non-crystalline Ge<sub>27</sub>Sb<sub>12</sub>Te<sub>61</sub> by ML-DFT-HSE06 (remark: a learned potential made the glass) → predicted E<sub>gap</sub> (excl. tail states) 1.2 eV
amorphous Ge75Ti14Al11 oxide by ML-DFT-HSE06 (remark: a learned potential made the glass) → predicted bandgap energy with band tails included 4.7 eV
amorphous Sb62La27Ta11 oxide by ML-DFT-r2SCAN (remark: a learned potential made the glass) → predicted bandgap energy with band tails included 3.0 eV
non-crystalline Si<sub>0.56</sub>Al<sub>0.44</sub>O<sub>0.965</sub>N<sub>0.543</sub> by ML-DFT-HSE06 (remark: a learned potential made the glass) → predicted bandgap energy with band tails included 4.5 eV
non-crystalline Si<sub>0.89</sub>Ti<sub>0.11</sub>O<sub>1.505</sub>N<sub>0.33</sub> by ML-DFT-r2SCAN (remark: a learned potential made the glass) → predicted bandgap energy with band tails included 2.3 eV
non-crystalline Si<sub>0.64</sub>Y<sub>0.36</sub>O<sub>0.968</sub>N<sub>0.568</sub> by ML-DFT-HSE06 (remark: a learned potential made the glass) → predicted bandgap energy with band tails included 4.4 eV
non-crystalline 53.4SiO<sub>2</sub>·33SrO·13.6Al<sub>2</sub>O<sub>3</sub> by ML-DFT-HSE06 (remark: a learned potential made the glass) → predicted bandgap energy with band tails included 5.4 eV
non-crystalline Ge<sub>14</sub>Si<sub>15</sub>As<sub>32</sub>Se<sub>39</sub> by ML-DFT-HSE06 (remark: a learned potential made the glass) → predicted E<sub>gap</sub> (excl. tail states) 2.1 eV
amorphous Si74Y15Al11 oxide by ML-DFT-HSE06 (remark: a learned potential made the glass) → predicted bandgap energy with band tails included 5.9 eV
non-crystalline Si<sub>14</sub>As<sub>35</sub>Se<sub>51</sub> by ML-DFT-HSE06 (remark: a learned potential made the glass) → predicted E<sub>gap</sub> (excl. tail states) 2.4 eV
non-crystalline As<sub>24</sub>Te<sub>11</sub>Se<sub>47</sub>S<sub>18</sub> by ML-r2SCAN+D3 (remark: a learned potential made the glass) → predicted E<sub>gap</sub> (excl. tail states) 1.5 eV
amorphous Ga9Si11Se47Te33 by ML-r2SCAN+D3 (remark: a learned potential made the glass) → predicted E<sub>gap</sub> (excl. tail states) 1.2 eV
non-crystalline Si<sub>24</sub>P<sub>34</sub>Te<sub>22</sub>S<sub>20</sub> by ML-r2SCAN+D3 (remark: a learned potential made the glass) → predicted E<sub>gap</sub> (excl. tail states) 1.5 eV
non-crystalline Si<sub>0.74</sub>La<sub>0.26</sub>O<sub>1.16</sub>N<sub>0.474</sub> by ML-DFT-r2SCAN (remark: a learned potential made the glass) → predicted bandgap energy with band tails included 3.4 eV
non-crystalline 39.6MgO·37.4SrO·16SiO<sub>2</sub>·7Ta<sub>2</sub>O<sub>5</sub> by ML-DFT-HSE06 (remark: a learned potential made the glass) → predicted bandgap energy with band tails included 5.0 eV
non-crystalline Ge<sub>12</sub>Sb<sub>29</sub>S<sub>59</sub> by ML-r2SCAN+D3 (remark: a learned potential made the glass) → predicted E<sub>gap</sub> (excl. tail states) 2.0 eV